Estimated by a model fitted to DFT

{"formula": "β-Ga2O3", "sg": "C2/m", "case": "La_Ga-Si_Ga complex", "xc": "estimated HSE06", "remark": "shallow levels aren't counted", "+2/+1 level relative to the VBM [eV]": 0.33}